# Estimates from a network trained on simulations for known or invented materials

Crystal, Method, Interface dipole [eV]
ScSi (010) [Cmcm] on YNiSb (110) [F-43m], ML-r2SCAN+rVV10, -1.0
SrP (10-10) [P-62m] on ZnSnAs2 (110) [I-42d], ML-r2SCAN+rVV10, -2.1
TiN (100) [Fm-3m] on BeS (110) [F-43m], ML-r2SCAN+rVV10, -1.0
ZnGa2O4 (110) [Fd-3m] on GeSe (100) [Pnma], ML-r2SCAN+rVV10, 0.3
"ZrO2 (110) [P2_1/c] on Cu2ZnSnS4 (001) [I-4], coincidence cell 2", ML-r2SCAN+rVV10, -1.1
TaNi3 (010) [Pmmn] on BaSnO3 (110) [Pm-3m], ML-r2SCAN+rVV10, 0.1
SrGeTeO6 (11-22) [P312] on SiC2N4 (110) [Pn-3m], ML-r2SCAN+rVV10, 0.1
R-3m CaCN2(01-12) on Amm2 BaTiO3(100), ML-r2SCAN+rVV10, -0.7
P63/mcm Ti5Si3(10-10) on Fd-3m ZnGa2O4(110), ML-r2SCAN+rVV10, -0.9
P3121 AlPO4(0001) on R-3m CsICl2(12-32), ML-r2SCAN+rVV10, 1.5
Cmcm VB(111) on Fm-3m SrO(100), ML-r2SCAN+rVV10, 3.1
"BaSiF6 (10-10) [R-3m] on In2O3 (01-12) [R-3c], coincidence cell 2", ML-r2SCAN+rVV10, 0.0
TaO2 (100) [P4_2/mnm] on ThS2 (100) [Pnma], ML-r2SCAN+rVV10, -0.5
Immm Na2PtO2(001) on Fm-3m Li2Te(110), ML-r2SCAN+rVV10, -1.6
AuSn (10-10) [P6_3/mmc] on KCl (100) [Fm-3m], ML-r2SCAN+rVV10, 0.9
P42/mnm TiO2(100) on P-3m1 Ho2O2Se(01-11), ML-r2SCAN+rVV10, 0.9
BaTiO3 (100) [P4mm] on ZnO (11-20) [P6_3mc], ML-r2SCAN+rVV10, 0.2
Sr3P2O8 (01-15) [R-3m] on BaZrO3 (110) [Pm-3m], ML-r2SCAN+rVV10, 0.0
GeTe (100) [Fm-3m] on ZnGeO3 (0001) [R-3], ML-r2SCAN+rVV10, 0.0
I-42m V3S(100) on P42/mnm ZnF2(100), ML-r2SCAN+rVV10, -1.6
KMgH3 (110) [Pm-3m] on BaTe (100) [Fm-3m], ML-r2SCAN+rVV10, 0.2
Cmcm LaRh(001) on Pnma SrCO3(101), ML-r2SCAN+rVV10, 1.2
Zr3GeO8 (001) [I-42m] on BaZnF4 (010) [Cmc2_1], ML-r2SCAN+rVV10, 0.9
Au (111) [Fm-3m] on HfPdSn (110) [F-43m], ML-r2SCAN+rVV10, 0.9